Rough figures, taken from calculations and perturbed at random

approximate hybrid DFT (HSE06) gives interstitial O next to interstitial O in HfO2 [Pca21] an ε(0/−2) − E<sub>v</sub> of 2.48 eV.
approximate DFT (r2SCAN) gives Y migration by the vacancy mechanism in GaN [P63mc] (wurtzite, on Ga's site, paired with a vacancy of Ga, charge -3) a migration barrier in the (0 0 1) plane of 2.41 eV.
approximate hybrid DFT (HSE06) predicts that silicon-site arsenic neighboring carbon-site chlorine (AsSi–ClC) in 4H-SiC has an E<sub>bind</sub> for As<sub>Si</sub><sup>•</sup> + Cl<sub>C</sub>′ → (As<sub>Si</sub>–Cl<sub>C</sub>)<sup>×</sup> (energy cost of separating the pair) of 1.67 eV.
approximate hybrid DFT (HSE06) gives substitutional gold neighboring substitutional phosphorus (AuSi–PSi) in Si-I an ε(+1/0) − E<sub>v</sub> of -0.39 eV.